Compound, Symmetry, System, Functional, Surface energy [J/m²]
(100)-oriented tetragonal YSnTaO6 surface, No. 102, -, ML-DFT-r2SCAN, 1.29
(001)-oriented tetragonal MgVNb2 surface, No. 129, -, ML-r2SCAN+rVV10, 0.89
Lu4Hf3O12, P-1, (01-2) surface, ML-DFT-r2SCAN, 1.11
Nb6AgAu2, P-62m, (20-21) surface, ML-DFT-r2SCAN, 1.98
(10-2)-oriented monoclinic Y3RhPd surface, No. 14, -, ML-DFT-r2SCAN, 1.10
TaZr12Ru3, Pmmm, (112) surface, ML-DFT-r2SCAN, 1.87
(10-12)-oriented hexagonal Cr4InN3 surface, No. 194, -, ML-r2SCAN+rVV10, 1.77
(100)-oriented tetragonal MnPt5Si surface, No. 123, -, ML-DFT-r2SCAN, 2.06
(011)-oriented orthorhombic YMo2N3 surface, No. 71, -, ML-DFT-r2SCAN, 1.68
(10-11)-oriented rhombohedral Ca3As2 surface, No. 167, -, ML-DFT-r2SCAN, 0.72
(211)-oriented tetragonal CaAl2Si2 surface, No. 139, -, ML-DFT-r2SCAN, 0.71
ZnTiO3, R-3, (10-14) surface, ML-r2SCAN+U, 0.97
(111)-oriented orthorhombic SrSbF5 surface, No. 57, -, ML-DFT-r2SCAN, 0.36
(111)-oriented cubic Ba6Fe2O surface, No. 225, -, ML-DFT-r2SCAN, 0.31
(210)-oriented cubic CaMoO4 surface, No. 216, -, ML-r2SCAN+rVV10, 0.48
(100)-oriented orthorhombic RbCr2O6 surface, No. 51, -, ML-DFT-r2SCAN, 0.20